A fitted model's guesses for possibly hypothetical materials (not first-principles results):

According to ML-r²SCAN+rVV10, K2SeO3(0001) surface (space group P-3) has a valence band maximum below the vacuum level of 4.29 eV.